The numbers that follow are not calculations or measurements: all are machine-learned estimates of what the specified method would give. Some random noise has been added.

The work of adhesion (energy per area to part the interface into relaxed surfaces, leaving the impurity where the energy is lower) for Zn(0001)/Ga2O3(100) (β-gallia structure) with Si at an areal density of 11.4 nm^-2 between film and substrate (remark: not checked against measurements), according to ML-predicted r2SCAN, is about 0.28 J/m².
Next is the As_Si substitutional defect located at the SiGe(001)/YGe (CrB type) boundary (remark: an idealized interface), where ML-predicted r2SCAN puts the bulk-to-interface segregation energy at -1.20 eV.
If you need the work of separation for the TiAl(101)/Hf-ended orthorhombic perovskite-type SrHfO3(101) junction incorporating 6.0 atoms of N per square nanometre (remark: not checked against measurements), ML-predicted r2SCAN gives about 1.5 J/m².
With the ML-predicted HSE06 functional, the binding energy (energy released when two neutral defects form a neutral pair) for one S atom in an interstitial position in the first coordination shell of the Sc_B substitutional defect in bulk hexagonal BN works out to 1.35 eV.
The ML-predicted HSE06 pair stabilization energy (energy saved by combining two neutral defects into a neutral complex) for Al at an interstitial site immediately neighbouring O occupying one Si site in SiGe (F-43m) is 4.23 eV.
Within ML-predicted HSE06, the binding energy (cost of moving the two defects far apart, all species neutral) for a complex of Sc at an interstitial site and the Li interstitial at nearest-neighbour separation in SiC (F-43m) comes to about 1.1 eV.
According to ML-predicted r2SCAN, the best-site segregation energy for the Cr3Si/Si(110) heterointerface hosting an extra Ni atom between lattice sites (remark: an idealized interface) equals about -1.8 eV.
Method: ML-predicted HSE06; property: sequential binding energy (energy with which the preformed neutral cluster holds one further neutral interstitial); structure: a complex of one vacancy and four S on adjoining lattice sites in germanium with the Co_i defect attached; value: 1.7 eV.
Checked the ML-predicted HSE06 incremental interstitial binding energy for N at an interstitial site bound to a dopant-vacancy complex of composition C4V in germanium (remark: all defects neutral) and got about 3.56 eV.
The ML-predicted r2SCAN+rVV10 number for the film-substrate work of separation (including relaxation, with the impurity remaining on the surface where it is more stable) of an overlayer of Fe(110) on Sn-ended Zr2SnC(0001) (211 MAX structure) with F at a dose of 5.8e14 cm^-2 at the buried interface (remark: this method has passed no lab check, and failed one on pairs that react) is about 1.68 J/m2.
